At the ML-r2SCAN+rVV10 with HSE06 band edges level, Os(0001)/ML PdS2 (remark: this method failed a lab check) shows an n-SBH of 0.80 eV.
According to ML-r2SCAN meta-GGA, ScGaAl2O6 (P-3m1) has an elastic shear modulus of 111 GPa.
According to ML-r2SCAN meta-GGA, paired Au-on-Ga and Ga-on-Au antisites in Sb4Ga3Au (P4/mmm) (charge: 0) has an antisite pair formation energy (nearby sites) of 0.27 eV.
According to ML-HSE06 hybrid DFT, Li5MnF8 (Pmm2) has a predicted Eg of 3.70 eV.
According to ML-r2SCAN meta-GGA, glassy Al0.56Si0.34Ta0.1O1.423N0.232 (remark: a learned potential made the glass) has a formation energy per atom of -2.72 eV/atom.
According to ML-r2SCAN+rVV10, glassy 31Ga2O3–38SiO2–21.1SnO2–9.9Al2O3 (mol%) (remark: a learned potential made the glass) has a Young's modulus E of 100 GPa.
According to ML-r2SCAN meta-GGA, Hf2UO7 (R-3m) has a predicted Eg of 1.87 eV.
According to ML-r2SCAN+rVV10, Ag(111) on B-ended AlB2(10−14) (aluminium diboride structure) (remark: this method failed a lab check) has an ideal work of separation (W_sep) of 2.03 J/m^2.
According to ML-r2SCAN meta-GGA, a VN contact on O-terminated diamond(111) has an interfacial energy of -4.97 J/m^2.
At the ML-r2SCAN+rVV10 with HSE06 band edges level, R-3 La4Ti3O12(10-14) on R-3 CaSnO3(0001) shows a valence-band edge of La4Ti3O12 above that of CaSnO3 of 0.96 eV.
At the ML-HSE06+SOC level, the interface of Ga0.875In0.125P with Ga0.0625Al0.9375As, pseudomorphic on AlAs0.75P0.25(001) (remark: this method failed a lab check) shows a valence-band edge of In0.125Ga0.875P above that of Al0.9375Ga0.0625As of 0.14 eV.
According to ML-r2SCAN with HSE06 band edges, Sr on Rh's site in Sr4RhTaO8 (Cmmm) (in the growth that favours it most) (remark: further charges may be stable) has a formation energy for EF in the middle of the band gap of 1.88 eV.
According to ML-r2SCAN and r2SCAN+rVV10, Sr2Te3 (P-1) has a total (electronic + ionic) dielectric constant of 13.9.
According to ML-r2SCAN meta-GGA, glassy P59H23N15C3 (1.741 g/cm3) (remark: a learned potential made the glass) has a dielectric constant κ (static) of 8.6.
At the ML-HSE06+SOC level, Hg0.5Zn0.125Mg0.375S0.375Se0.5Te0.125/Cd0.25Mg0.75S0.3125Se0.6875 on InP(001) (remark: this method failed a lab check) shows a valence-band edge of Hg0.5Zn0.125Mg0.375S0.375Se0.5Te0.125 above that of Cd0.25Mg0.75S0.3125Se0.6875 of 0.81 eV.
According to ML-r2SCANh, cubic perovskite MgSnO3 (remark: without LO-TO splitting) has a highest Γ-point phonon frequency of 640 1/cm.
At the ML-r2SCAN meta-GGA level, glassy 67.5SiO2–25Al2O3–7.5TiO2 (mol%) (remark: a learned potential made the glass) shows a predicted band gap including tail states of 3.27 eV.
According to ML-r2SCAN+rVV10, amorphous As48O38S14 (remark: a learned potential made the glass) has a Young's modulus E of 25.8 GPa.
According to ML-r2SCAN+rVV10, C7H6BrN3O (P-1) has a me* of 5.6 mₑ.
At the ML-r2SCAN meta-GGA level, CaNiB (P4/nmm) shows a bulk resistivity at room temperature of 19.5 micro-ohm cm.
At the ML-r2SCAN and HSE06 level, LaNiTeO6 (P-31c) shows an optical dielectric constant of 4.31.
According to an ML model of a dielectric-dependent hybrid+SOC, the interface of YAlO3 with PbGeO3, pseudomorphic on Ba0.5Sr0.5TiO3(001) (remark: this method failed a lab check) has a conduction-band edge of PbGeO3 above that of YAlO3 of -4.04 eV.
At the ML model of the study of a defect (r2SCAN, against HSE06's band edges, with one trapped carrier's self-interaction removed) level, interstitial Na in RaTiO3 (R3m) (remark: further charges may be stable) shows an E_f(defect) at EF = (EV + EC)/2 for the most favorable chemical potentials of 1.98 eV.
According to an ML model of a dielectric-dependent hybrid+SOC, the interface of SrTi0.75Sn0.25O3 with K0.5Ag0.5Ta0.75Nb0.25O3, pseudomorphic on GdScO3(001) (remark: this method failed a lab check) has a valence-band edge of SrSn0.25Ti0.75O3 above that of K0.5Ag0.5Ta0.75Nb0.25O3 of -0.22 eV.
According to ML-r2SCAN meta-GGA, the (101) surface plane of Ta2Sc3 (P2_1/m) has a work function Φ of 3.33 eV.
At the ML-r2SCAN and r2SCAN+rVV10 level, Fr2BaGdPS6 (P-1) shows a total (electronic + ionic) dielectric constant of 9.5.
According to ML-HSE06+SOC, the interface of Hg0.0625Zn0.75Cd0.1875Se with Sn0.03125Ge0.96875, pseudomorphic on Si0.955Ge0.045(110) (remark: this method failed a lab check) has a conduction-band edge of Ge0.96875Sn0.03125 above that of Hg0.0625Zn0.75Cd0.1875Se of -0.01 eV.
At the ML-r2SCAN meta-GGA level, the (001) surface plane of BaTm2O4 (Pnma) shows a surface formation energy of 1.02 J/m^2.
According to ML-HSE06+SOC, the interface of In0.25Al0.75As0.4375P0.5625 with Al0.4375Ga0.5625As0.1875P0.8125, pseudomorphic on GaAs(001) (remark: this method failed a lab check) has a valence-band edge of In0.25Al0.75As0.4375P0.5625 above that of Al0.4375Ga0.5625As0.1875P0.8125 of -0.16 eV.
According to ML-r2SCAN meta-GGA, NaZn4AsP2 (R-3m) has an optical dielectric constant of 10.9.
According to ML-r2SCAN+rVV10, Cs2(SeH)I (P2_1/m) has a valence-band hole effective mass of 3.7 mₑ.
At the ML-r2SCAN+rVV10 level, Mo(110) on TaN-ended TaN(0001) (ε-TaN structure) (remark: this method failed a lab check) shows an ideal work of separation (W_sep) of 3.95 J/m^2.